Estimates for ideal, clean interfaces

compound  method  remark  work of separation [J m-2]
orthorhombic Cu3Sn(001) grown on hexagonal Tb(0001)  ML-predicted r2SCAN+rVV10  -  2.9
litharge-type SnO(001) covered by Pb(111)  ML-predicted r2SCAN+rVV10  this method failed a lab check: a work of adhesion's change between two substrates  0.4
Fm-3m BaO(100) on Pmc21 AlInN2(010) [wurtzite (10-10)]  ML-predicted r2SCAN+rVV10  -  1.1
cubic NaF(100) grown on tetragonal Ca4Sb2O(001)  ML-predicted r2SCAN+rVV10  -  0.6
hexagonal NbAu2(11-20) grown on orthorhombic PdSe2(001)  ML-predicted r2SCAN+rVV10  this method failed a lab check: work of separation  1.7
tetragonal GeO2(100) grown on trigonal MgBr2(0001)  ML-predicted r2SCAN+rVV10  -  0.2
half-Heusler LiZnP(110) grown on cubic BeS(110)  ML-predicted r2SCAN+rVV10  -  0.3
hexagonal TaSi2(0001) grown on hexagonal Cd(0001)  ML-predicted r2SCAN+rVV10  -  1.7
hexagonal BaAg5(10-10) grown on orthorhombic SrSn(010)  ML-predicted r2SCAN+rVV10  -  1.1
Li-terminated γ-LiAlO2-type LiAlO2(101) covered by NiAl(110)  ML-predicted r2SCAN+rVV10  this method failed a lab check: a work of adhesion's change between two substrates  0.9
orthorhombic YSi(010) grown on hexagonal SrPd5(10-10)  ML-predicted r2SCAN+rVV10  -  3.7
cubic Ca(110) grown on tetragonal MgF2(100)  ML-predicted r2SCAN+rVV10  this method failed a lab check: work of separation  0.6